Estimates from a network trained on simulations (not calculations).

With ML-r²SCAN, we obtain for orthorhombic NiZnGa2 (Cmcm, orthorhombic) a Drude plasma energy ħΩ_p of 5.69 eV. With ML-RPBE, we obtain for the (10-10) surface of Ir2HfBa (P63/mmc) a RPBE-calculated hydrogen adsorption energy ΔE_H* of -0.54 eV.